These calculated values have been blurred a little, so none is exact

approximate HSE06 run on diamond cubic Si (space group Fd-3m, No. 227), Fe-Sn pair (Fe_i–Sn_Si) finished: binding energy (positive if they attract) (between neutral defects) = -0.1 eV
approximate HSE06 run on 4H-SiC (space group P6_3mc, No. 186), F-C pair (F_i–C_i) (remark: the host may rearrange around C_i–F_i(+3)) finished: binding energy (positive if they attract) (C_i(+2) + F_i(+1) → C_i–F_i(+3)) = 1.5 eV
approximate HSE06 run on o-HfO2 (space group Pca2_1, No. 29), Si-C pair (Si_Hf–C_O) finished: binding energy (positive if they attract) (C_O(-2) + Si_Hf(0) → C_O–Si_Hf(-2)) = 1.16 eV